Approximate values from a learned model for known or invented materials (not calculations):

HgBiYO₄ [C2/m], temperature: 300 K; ML-r²SCAN; lattice contribution to thermal conductivity in the isotopically pure limit: 2.87 W/(m K)
In₀.₁₂₅Al₀.₈₁₂₅Ga₀.₀₆₂₅As₀.₁₂₅P₀.₈₇₅/Al₀.₅₆₂₅Ga₀.₄₃₇₅As heterojunction, coherently strained to (001)-oriented AlAs₀.₅P₀.₅; ML-HSE06 + spin-orbit coupling (remark: this method failed a lab check); conduction band lineup (Al₀.₅₆₂₅Ga₀.₄₃₇₅As measured from In₀.₁₂₅Al₀.₈₁₂₅Ga₀.₀₆₂₅As₀.₁₂₅P₀.₈₇₅): 0.34 eV